{"formula": "Zr2Ir3Ge", "sg": "P63/mmc", "xc": "ML-r2SCAN", "imaginary dielectric function ε2 (interband only) at 1 eV": 37}
{"formula": "Zn5Ir4Pt", "sg": "P4/mmm", "xc": "ML-r2SCAN", "imaginary dielectric function ε2 (interband only) at 1 eV": 17}
{"formula": "La2CrRh3Ga4", "sg": "P-1", "xc": "ML-r2SCAN", "imaginary dielectric function ε2 (interband only) at 1 eV": 40}
{"formula": "Eu3In4Ga5Ni4", "sg": "P4mm", "xc": "ML-r2SCAN", "imaginary dielectric function ε2 (interband only) at 1 eV": 33}
{"formula": "Pd2InSb", "sg": "P-6m2", "xc": "ML-r2SCAN", "imaginary dielectric function ε2 (interband only) at 1 eV": 20}
{"formula": "VIr6Al5", "sg": "Cmmm", "xc": "ML-r2SCAN", "imaginary dielectric function ε2 (interband only) at 1 eV": 25}
{"formula": "SiIn2Ga", "sg": "R3m", "xc": "ML-r2SCAN", "imaginary dielectric function ε2 (interband only) at 1 eV": 41}
{"formula": "W2Sb", "sg": "P4/nmm", "xc": "ML-r2SCAN", "imaginary dielectric function ε2 (interband only) at 1 eV": 23}
{"formula": "LaMgSn", "sg": "P4/nmm", "xc": "ML-r2SCAN", "imaginary dielectric function ε2 (interband only) at 1 eV": 17}
{"formula": "La4Ga12FePd", "sg": "P6/mmm", "xc": "ML-r2SCAN", "imaginary dielectric function ε2 (interband only) at 1 eV": 39}
{"formula": "Cr2Fe4GeB2", "sg": "Cmmm", "xc": "ML-r2SCAN", "imaginary dielectric function ε2 (interband only) at 1 eV": 41}
{"formula": "PdCa2Se4", "sg": "Fd-3m", "xc": "ML-r2SCAN", "imaginary dielectric function ε2 (interband only) at 1 eV": 12}
{"formula": "YSc5Au6", "sg": "Immm", "xc": "ML-r2SCAN", "imaginary dielectric function ε2 (interband only) at 1 eV": 13}
{"formula": "Sc2AuZn", "sg": "P4/mmm", "xc": "ML-r2SCAN", "imaginary dielectric function ε2 (interband only) at 1 eV": 18}
{"formula": "CaIr2As2", "sg": "P4/nmm", "xc": "ML-r2SCAN", "imaginary dielectric function ε2 (interband only) at 1 eV": 32}
{"formula": "Na3Sr3Y6Sn2Pd3", "sg": "Cmc21", "xc": "ML-r2SCAN", "imaginary dielectric function ε2 (interband only) at 1 eV": 28}
{"formula": "Ir3Si2", "sg": "Pnma", "xc": "ML-r2SCAN", "imaginary dielectric function ε2 (interband only) at 1 eV": 25}
{"formula": "Ir3Ga3P4", "sg": "Im-3m", "xc": "ML-r2SCAN", "imaginary dielectric function ε2 (interband only) at 1 eV": 19}
{"formula": "Li3Cu2Ag4Ge3Se12", "sg": "P4mm", "xc": "ML-r2SCAN", "imaginary dielectric function ε2 (interband only) at 1 eV": 3.7}
{"formula": "La6PdPt5", "sg": "Pm", "xc": "ML-r2SCAN", "imaginary dielectric function ε2 (interband only) at 1 eV": 18}
{"formula": "Ta4V9GaB5Au", "sg": "P-6m2", "xc": "ML-r2SCAN", "imaginary dielectric function ε2 (interband only) at 1 eV": 42}
{"formula": "CeOs2O6", "sg": "Immm", "xc": "ML-r2SCAN+U", "imaginary dielectric function ε2 (interband only) at 1 eV": 14}
{"formula": "Sr2Ta3PdSn4", "sg": "P-4m2", "xc": "ML-r2SCAN", "imaginary dielectric function ε2 (interband only) at 1 eV": 23}
{"formula": "La2PdNi3Ge4", "sg": "P-4m2", "xc": "ML-r2SCAN", "imaginary dielectric function ε2 (interband only) at 1 eV": 28}